# Machine-learning estimates for real and hypothetical materials

| crystal | method | remark | electron barrier [eV] |
|---|---|---|---|
| monolayer WSSe (Se side down) on Zr(10-10) | ML-r²SCAN+rVV10 with HSE06 band edges | this method failed a lab check | 0.76 |